Task: estimate the ML-r²SCAN+rVV10 result for (Al₂O₃)₀.₃₂₅(GeO₂)₀.₅₅₆(SiO₂)₀.₁₁₉ glass (remark: a learned potential made the glass).
Answer: formation energy -2.49 eV per atom

Q: What does ML-r²SCAN with HSE06 band edges give for Sb_P in CaIn₂P₂ [#194] (remark: further charges may be stable)?
A: The (−/0) acceptor level above the valence band is 1.09 eV.

Q: What does ML-r²SCAN+U give for Sc₃O₂F₄ [#5]?
A: The hole effective mass is 5.2 mₑ.

Q: What does ML-r²SCAN+rVV10 give for Se3S2 [Cc]?
A: The electron band mass is 1.36 mₑ.

Task: estimate the ML-r2SCAN meta-GGA result for the (10-14) face of DyWC₂ [#166].
Answer: surface energy per unit area 1.13 J/m²

Task: estimate the ML-r²SCAN+rVV10 result for Pd (111) deposited on orthorhombic perovskite-type NaTaO₃ (010) (remark: this method failed a lab check).
Answer: interfacial cleavage energy 0.74 J/m²

Q: What does an ML model of the study of adsorption in HSE06+D4 (starting from r²SCAN's structures) give for the (100) surface of SrC2 [C2/c]?
A: The H adsorption energy (HSE06+D4) is 0.29 eV.

Q: What does ML-r2SCAN meta-GGA give for Na₇Al₂Cd₄P₇ [#72]?
A: The electron band mass is 0.192 mₑ.

Task: estimate the ML-r²SCAN+rVV10 with HSE06 band edges result for a TiN (100) contact on InGaZnO₄ (11-20) (remark: this method failed a lab check).
Answer: Ec − EF at the interface -0.16 eV

Q: What does ML-r²SCAN+rVV10 give for KAuO₂ (001)/CuBr (110) (remark: this method failed a lab check)?
A: The work of separation (WoS) is 0.21 J/m².

Task: estimate the ML-r²SCAN+rVV10 result for (Al₂O₃)₀.₆₆₄(B₂O₃)₀.₁₅₅(HfO₂)₀.₁₈₂ glass (remark: a learned potential made the glass).
Answer: formation energy -3.17 eV per atom

Task: estimate the ML-RPBE result for the (0 0 1) face of YSc₂SbSe₃ [#11].
Answer: DFT-RPBE OH adsorption energy -0.23 eV

Task: estimate the ML-r2SCAN meta-GGA result for the (10-11) face of Ti₄GaC₂ [#194].
Answer: electron work function 3.73 eV

Task: estimate the ML-r2SCAN meta-GGA result for BaCaGa₄O₈ [#20].
Answer: estimated E_gap 3.68 eV

Q: What does ML-r2SCAN meta-GGA give for Ho₂Pd₂Pb [#65]?
A: The electrical resistivity at 300 K is 23.3 uOhm cm.

Q: What does an ML model of a dielectric-dependent hybrid + spin-orbit coupling give for the β-(Al₀.₇₅In₀.₂₅)₂O₃/β-Al₁.₂₅In₀.₂₅Ga₀.₅O₃ interface on β-AlGaO₃(001) (remark: this method failed a lab check)?
A: The hole barrier from β-Al₁.₅In₀.₅O₃ into β-Al₁.₂₅In₀.₂₅Ga₀.₅O₃ is 0.01 eV.

Q: What does ML-r2SCAN meta-GGA give for the (110) surface of Mn5SeS4 [I212121]?
A: The surface energy per unit area is 0.58 J/m².

Task: estimate the ML-r2SCAN meta-GGA result for Cr₂InBiO₆ [#148].
Answer: hole effective mass 3.09 mₑ

Q: What does ML-r²SCAN+rVV10 give for the (10-12) face of Bi₄Ga₂S₉ [#165]?
A: The ionization potential is 5.35 eV.

Task: estimate the ML-HSE06 hybrid DFT result for ScAlTeO6 [P-31c].
Answer: estimated E_gap 5.37 eV

Q: What does ML-r²SCAN with HSE06 band edges give for Baᵢ in Ba₃SeS₂ [#164] (remark: further charges may be stable)?
A: The (0/+) donor level above the valence band is 2.86 eV.

Q: What does ML-r²SCAN+U and HSE06 give for SrFeTe2 [P4/mmm]?
A: The high-frequency dielectric constant is 8.8.

Task: estimate the ML-r²SCAN+rVV10 result for the (1 2 1) face of K₂Rb₄Ca₃O₆ [#72].
Answer: surface energy per unit area 0.58 J/m²

Q: What does ML-r2SCAN meta-GGA give for ScW₂ZnB₄ [#194]?
A: The bulk modulus is 235 GPa.